Estimates for ideal, clean interfaces

ML-estimated r²SCAN+rVV10 gives hexagonal Hf(0001)/cubic HfRu(100) a work of separation of 5.43 J/m². ML-estimated r²SCAN+rVV10 predicts that hexagonal Tc(10-10)/orthorhombic Sr2Sn(001) (remark: this method failed a lab check: work of separation) has a work of separation of 2.04 J/m². ML-estimated r²SCAN+rVV10 predicts that V(110) on rock salt-type ZrN(110) (remark: this method has passed no lab check, and failed one on pairs that react) has a work of separation of 4.22 J/m². ML-estimated r²SCAN+rVV10 predicts that cubic MgPd(100)/C15 LuIr2(100) has a work of separation of 3.29 J/m². ML-estimated r²SCAN+rVV10 gives trigonal ZrTe2(0001)/hexagonal SrPd5(10-10) a work of separation of 1.42 J/m². ML-estimated r²SCAN+rVV10 predicts that Pm-3m FeRh(100) on Pnma Pt2Ge3(100) has a work of separation of 3.49 J/m². ML-estimated r²SCAN+rVV10 gives Cmcm VB(010) on Pm-3m MgPd(110) a work of separation of 3.02 J/m². ML-estimated r²SCAN+rVV10 predicts that TiAl(101) on ZnWO4(010) (wolframite structure) (remark: this method failed a lab check: a work of adhesion's change between two substrates) has a work of separation of 2 J/m². ML-estimated r²SCAN+rVV10 gives Pbcn V2C(010) on R-3c ZnCO3(10-14) (remark: this method failed a lab check: work of separation) a work of separation of 1.9 J/m². ML-estimated r²SCAN+rVV10 predicts that tetragonal Cu2CdSnS4(001)/tetragonal SrMoO4(001) has a work of separation of 0.51 J/m². ML-estimated r²SCAN+rVV10 predicts that C2/m NbSb2(001) on I-4 Ti3Ge(101) has a work of separation of 3.35 J/m². ML-estimated r²SCAN+rVV10 gives monoclinic MoO2(10-1)/tetragonal NbPd3(112) a work of separation of 2.42 J/m². ML-estimated r²SCAN+rVV10 predicts that tetragonal Ta2Ni(101)/hexagonal Sr(10-11) has a work of separation of 2.06 J/m². ML-estimated r²SCAN+rVV10 gives hexagonal ScTe(10-10)/hexagonal CdS(10-10) (remark: this method failed a lab check: work of separation) a work of separation of 0.62 J/m². ML-estimated r²SCAN+rVV10 gives AgMg(110) on MoN-terminated δ-MoN-type MoN(11−20) (remark: this method has passed no lab check, and failed one on pairs that react) a work of separation of 2.34 J/m². ML-estimated r²SCAN+rVV10 gives trigonal Sc2C(0001)/orthorhombic InS(010) (remark: this method failed a lab check: work of separation) a work of separation of 3.3 J/m². ML-estimated r²SCAN+rVV10 gives C2/m Ga4GeO8(001) on Fm-3m GeTe(100) a work of separation of 0.49 J/m². ML-estimated r²SCAN+rVV10 predicts that rhombohedral Ba3As2O8(0001)/tetragonal Ba3In2O6(001) has a work of separation of 0.65 J/m². ML-estimated r²SCAN+rVV10 predicts that rhombohedral KErS2(10-14)/orthorhombic BiInO3(110) has a work of separation of 0.84 J/m². ML-estimated r²SCAN+rVV10 predicts that hexagonal ScB2(11-20)/SnSe(100) (Pnma) (remark: this method failed a lab check: work of separation) has a work of separation of 1.56 J/m². ML-estimated r²SCAN+rVV10 gives F-43m SiC(110) on P-4m2 HgCdTe2(112) [zincblende (110)] a work of separation of 1.12 J/m². ML-estimated r²SCAN+rVV10 gives cubic HfRu(100)/cubic RbBr(110) (remark: this method failed a lab check: work of separation) a work of separation of 0.71 J/m². ML-estimated r²SCAN+rVV10 gives P6/mmm MgB2(10-11) on Cmcm Pd3S(001) a work of separation of 2.68 J/m². ML-estimated r²SCAN+rVV10 predicts that monoclinic MoO2(10-1)/cubic BaNbO3(111) has a work of separation of 3.08 J/m².